Approximate values from a learned model for known or invented materials (not first-principles results).

| compound | space group | functional | remark | result |
|---|---|---|---|---|
| Ba2Pa2O7 | Cmcm, #63 | ML-r2SCAN+rVV10 | - | estimated bandgap energy 3.1 eV |
| PbTiO3/Pb0.5Sr0.5TiO3 heterojunction on a (001) PbSnO3 substrate | - | an ML model of a dielectric-dependent hybrid+SOC | this method failed a lab check | valence band lineup (PbTiO3 measured from Sr0.5Pb0.5TiO3) 0.2 eV |
| BaMo2S3 | P-1, #2 | ML-DFT-r2SCAN | - | lattice contribution to the thermal conductivity at 300 K (directional average, single isotope per element, r2SCAN + BTE) 2.3 W m-1 K-1 |
| zinc aluminum gallium oxide glass (Al/(Zn+Al+Ga) = 0.28, Ga/(Zn+Al+Ga) = 0.13) | - | ML-r2SCAN+rVV10 | a learned potential made the glass | material density 4.7 g/cm3 |
| SiSrGeON glass (29.2 at.% Si, 9.7 at.% Sr, 3.4 at.% Ge, 23.1 at.% O and 34.6 at.% N) | - | ML-r2SCAN+rVV10 | a learned potential made the glass | per-atom formation energy -1.8 eV/atom |
| La4AcSe4 | I4/m, #87 | ML-r2SCAN+rVV10 | - | ΔHf -2.0 eV/atom |
| YGa/InAlP2(001) stack | - | ML-DFT-r2SCAN | - | interfacial energy -1.0 J m⁻² |
| TiAs2 | Pnnm | ML-DFT-r2SCAN | - | unscreened plasma frequency 1.7 eV |
| interface between Tl(0001) and CaCO3(10−14) | - | ML-r2SCAN+rVV10 | this method failed a lab check | work of interfacial separation per unit area 0.4 J m⁻² |
| CaPbO2 | Cmmm | ML-r2SCAN+rVV10 | - | modulus of rigidity (G) 24 GPa |
| amorphous Y46Al42Si12 oxide | - | ML-r2SCAN+rVV10 | a learned potential made the glass | material density 4.1 g/cm3 |
| aluminum silicon titanium boron oxide glass (Si/(Al+Si+Ti+B) = 0.27, Ti/(Al+Si+Ti+B) = 0.22, B/(Al+Si+Ti+B) = 0.22) | - | ML-r2SCAN+rVV10 | a learned potential made the glass | material density 2.7 g/cm3 |